Machine-learning estimates, not calculations

formula, theory, work of separation [J m⁻²]
P21212 Pd7Se4(010) on I4/mmm TiAl3(112), ML-r2SCAN+rVV10, 3